Machine-learning estimates, not calculations

{"formula": "Pt(111)/fluorite-structured PbF2(110) interface", "xc": "ML-r²SCAN+rVV10", "remark": "this method failed a lab check: a work of adhesion's change between two substrates", "work of separation (WoS) [J/m2]": 0.68}